Machine-learning estimates, not calculations

When cubic ScSb(100) grown on cubic HoTe(100) is calculated with ML-r²SCAN+rVV10, the interface separation energy is 1.4 J/m2.